Cs2HBr in R3m by ML-r2SCAN+rVV10 → ΔEf -1.15 eV per atom
Ce2PtCuSn2 in P21/c by ML-r²SCAN → ΔEf -0.82 eV per atom
SrGaGe3Ir4 in Pm by ML-r²SCAN → ΔEf -0.52 eV per atom
LaPdSn in P4/nmm by ML-r²SCAN → ΔEf -0.93 eV per atom